Estimates, from a fitted model

Columns: ML-estimated band gap [eV]; ML-estimated formation enthalpy [eV/atom]; ML-estimated characteristic Debye temperature [kelvin]; ML-estimated linear thermal expansion coefficient [10⁻⁶ K⁻¹]; ML-estimated highest phonon frequency [cm^-1]
As0.67GaSb0.33: 0.88 -0.34 312 6.4 260
YGa2Ag3Se6: 1.69 -0.77 196 10 260
HgAg2(PS3)2: 2.25 -0.30 190 16 580
PdS1.8Se0.2: 0.83 -0.26 239 4.0 460
HfSiTe4: 0.79 -0.59 176 12 370
EuMgSnS4: 2.04 -1.42 257 11 380
Dy2Ba3As4O16: 4.76 -2.65 344 11 910
BaSn0.9Fe0.1O3: 2.84 -2.55 479 9 710
Tm2Sn3O9: 4.51 -2.73 488 8 780
TbBa2InTe5: 1.34 -1.47 170 13 190
TiCdGeS4: 1.25 -0.89 283 15 390
I6K2Pd0.02Pt0.98: 1.31 -0.84 114 40 190
KFeBr3: 2.97 -1.32 156 28 230
TlSn7S6Cl5: 1.91 -0.74 184 20 310
Sm6YSbSe2O10: 2.35 -3.29 339 11 620
InAgGeTe4: 0.82 -0.22 164 10 220
Tb0.5Y0.5H2NO5: 4.66 -1.61 382 18 2800
Cs2Tm3Te12Ag13: 0.88 -0.62 142 20 180
Li0.6Na0.4Cu3TiS4: 2.11 -0.90 297 12 460
CsNd0.5Pr0.5S2: 3.38 -2.09 233 16 270
Al0.5Nd1.5Be2SiO7: 6.60 -3.42 589 8 1100
BaBiS3: 1.27 -1.18 215 16 310
BiI0.36Cl0.64: 0.32 -0.52 113 26 190
CaRhTeF: 0.95 -1.96 239 16 340